# Estimates from a network trained on simulations for possibly hypothetical materials (not first-principles results)

ML-DD-RSH-CAM predicts that interstitial H in NiTiO3 in R-3 (remark: further charges may be stable) has a transition level above valence band (+1/0) of 4.0 eV. ML-r2SCAN gives a dilute V solute in W in Pm-3n a heat of solution from its element of -0.2 eV. ML-r²SCAN on a learned potential's paths predicts that V_{Ag} migration in AgGaSiO4 in I-4, #82 (ion charge: 2, path: the easiest) has a migration barrier of 0.8 eV. ML-r2SCAN gives amorphous Te oxynitride with 12% N (remark: a learned potential made the glass) a formation energy of -1.3 eV/atom.